Formula; Symmetry; Method; Remark; Result
film of a-AlO1.29N0.14 on WS2 monolayer; -; ML-r2SCAN with hybrid band edges; "a learned potential made the glass; this method failed a lab check"; electron barrier height 1.71 eV
ZrH2; I4/mmm; ML-r²SCAN; -; electron-phonon resistivity at 300 K 16.7 micro-ohm cm